Values estimated by a neural network (not first-principles results):

Crystal, Symmetry, Case, Functional, Remark, Result
a-Bi0.56W0.3Te0.14O2.02, -, -, ML-r2SCAN with HSE06's shift, a learned potential made the glass; this method failed a lab check, estimated Tauc-plot optical bandgap 3.6 eV
film of BeAu on c-BN (110), -, -, ML-r2SCAN with HSE06 band edges, this method failed a lab check, φBn 2.7 eV
a-Ti0.43Si0.35Ge0.14Mg0.08O1.92, -, -, ML-r2SCAN+rVV10, a learned potential made the glass, energy of formation ΔEf -2.9 eV per atom
Al5GaCuSe9, "P1, triclinic", -, ML-r2SCAN and r2SCAN+rVV10, -, electronic contribution to the dielectric constant 5.9
Cs2Ga6Pb3Te14, P-3m1, -, ML-DFT-HSE06, -, estimated band-gap energy 1.1 eV
CaMgPd2In4, Amm2, -, ML-DFT-r2SCAN, -, B0 71 GPa
MgNi in contact with ZrO2, -, -, ML-DFT-r2SCAN, a learned potential made the glass, unrelaxed work of adhesion 2.1 J/m^2
film of RhTe on β-Ga2O3 (001), -, -, ML-r2SCAN with HSE06 band edges, this method failed a lab check, φBn 1.0 eV
KRhP2O7, "P2_1/c, monoclinic", V_{Rh}, ML-DFT-HSE06, further charges may be stable, ε(1+/0) − Ev 0.2 eV
interface between Fe (110) and K2NiF4-structured Sr2TiO4 (001), -, -, ML-r2SCAN+rVV10, this method failed a lab check, work of separation 1.2 J/m^2
a-P0.48As0.44In0.08, -, -, ML-r2SCAN with HSE06's shift, a learned potential made the glass; this method failed a lab check, estimated Tauc-plot optical bandgap 1.3 eV
"cubic GeTe (110) grown on YAlO3 (001), lattice match 2", -, -, ML-r2SCAN+rVV10 with HSE06 band edges, -, Ev(GeTe) - Ev(YAlO3) 4.0 eV